Values estimated by a neural network for real and hypothetical materials (not simulated directly)

diamond(001) with an erbium arsenide overlayer / ML-r2SCAN meta-GGA / interface energy: 4.70 J m-2
aluminum antimonide (110) with a scandium overlayer / ML-r2SCAN meta-GGA / interface energy: -1.15 J m-2
Ta on InAs(001) / ML-r2SCAN meta-GGA / interface energy: 0.11 J m-2
aluminum antimonide (110) with a Pd3P overlayer / ML-r2SCAN meta-GGA / interface energy: -0.07 J m-2
Y2Au on Ge(111) / ML-r2SCAN meta-GGA / interface energy: -0.96 J m-2
aluminum antimonide (110) with a NbRh overlayer / ML-r2SCAN meta-GGA / interface energy: 0.24 J m-2
O-terminated diamond(111) with a Zr3Si2 overlayer / ML-r2SCAN meta-GGA / interface energy: -5.63 J m-2
cadmium selenide (0001) with an YGa2 overlayer / ML-r2SCAN meta-GGA / interface energy: -0.70 J m-2
gallium phosphide (001) with a Pt2Ga3 overlayer / ML-r2SCAN meta-GGA / interface energy: 0.97 J m-2
BePd on c-BN(001) / ML-r2SCAN meta-GGA / interface energy: 3.52 J m-2
IrSn2 on Ge(001) / ML-r2SCAN meta-GGA / interface energy: 0.83 J m-2
AlGaAs2(110) with an Er2Pt overlayer / ML-r2SCAN meta-GGA / interface energy: -0.65 J m-2